Surrogate-model predictions

[ML-predicted HSE06] zinc-blende InP (F-43m), boron at an indium site next to lithium replacing an indium atom: binding energy (positive if they attract) (B_In(0) + Li_In(-1) → B_In–Li_In(-1)) = 0.14 eV
[ML-estimated HSE06] baddeleyite (ZrO2), first-neighbour pair formed by a single C interstitial and the La_Zr substitutional defect: binding energy (Fermi level at mid-gap) = 1.2 eV